These notes report only estimates from a machine-learned model of what the named methods would give, not calculations or measurements. Some random noise has been added.

The estimated DFT-HSE06 E_bind for neutral defects (> 0 is attractive) for Sr replacing Zr adjacent to the vanadium interstitial in zirconium silicate (ZrSiO4) (I4_1/amd) is 6.7 eV.
At the estimated DFT-HSE06 level, the binding energy (positive if they attract) (between neutral defects) for the (F(O)–Pd(i)) defect complex in anatase titania (No. 141) is 0.35 eV.
Next is an adsorbed hydrogen atom as a nearest neighbour of an extra zirconium atom on the monolayer in 1L WSe₂, where estimated DFT-HSE06 puts the defect-pair binding energy (all species neutral, positive for attraction) at 1.7 eV.
Estimated DFT-HSE06 | the (Li_i + Sb_P) complex in ZB indium monophosphide | Eb (positive = bound) for neutral pair from neutral constituents | 0.0 eV
With the estimated DFT-HSE06 functional, the E<sub>b</sub> (energy released on pairing) for neutral pair from neutral constituents for an yttrium–bismuth defect pair (Y<sub>B</sub>–Bi<sub>N</sub>) in c-boron nitride works out to -0.7 eV.
Estimated DFT-HSE06 complex binding energy for neutral pair from neutral constituents (> 0 is attractive) for Au on Sr's site next to interstitial Li in tetragonal SrTiO3 (I4/mcm): 4.0 eV.
The value we adopt for the estimated DFT-HSE06 pairing energy for neutral defects (positive if bound) of Ga on Ca's site next to interstitial Au in CaF2 (Fm-3m) is about 5.30 eV.
When the oxygen-carbon pair (Oᵢ–C_O) in wurtzite beryllium oxide (#186) is treated with estimated DFT-HSE06, the pair binding energy for neutral defects (energy cost of separating the pair) is 4.95 eV.
As for a defect pair of a substitutional Mg impurity at the B site and a substitutional Sb impurity at the B site in c-boron nitride, the binding energy for neutral pair from neutral constituents (positive means attraction) with estimated DFT-HSE06 comes out at 4.4 eV.
For reference, the estimated DFT-HSE06 pair binding energy for neutral defects (positive if bound) for the C-B pair ($\mathrm{C_{Si}}$–$\mathrm{B_{i}}$) in zirconium(IV) silicate (I4$_1$/amd) is 3.6 eV.
The estimated DFT-HSE06 number for the pair binding energy (isolated defects minus complex) for neutral defects of the N_{As}-Fᵢ complex in CuAu-I ordered InGaAs₂ (No. 115, alloy in an ordered configuration) is about 0.6 eV.
In this work, the pair binding energy (isolated defects minus complex) for neutral defects for the (Zr(i) + Co(i)) complex in ZnTe at the estimated DFT-HSE06 level is 1.8 eV.
With estimated DFT-HSE06, the E$_{bind}$ (positive = bound) for neutral pair from neutral constituents for the vacancy-N pair (V$_{\mathrm{Zn}}$–N$_{\mathrm{S}}$) in cubic ZnS is about 0.3 eV.
With the estimated DFT-HSE06 functional, the binding energy (positive if they attract) (between neutral defects) for a complex of a ruthenium atom occupying a tungsten lattice site and a calcium atom occupying a tungsten lattice site in 2H-WSe$_2$ works out to 0.4 eV.
Modelling a substitutional scandium impurity at the aluminum site complexed with a hydrogen interstitial defect in zinc blende AlAs (F$\bar{4}$3m, no. 216) with estimated DFT-HSE06, one finds that the E$_b$ for neutral defects (positive means attraction) is 0.4 eV.
In the estimated DFT-HSE06 description of P on Se's site next to interstitial B in zinc-blende ZnSe (F-43m), the binding energy (energy cost of separating the pair) for neutral pair from neutral constituents is 2.65 eV.
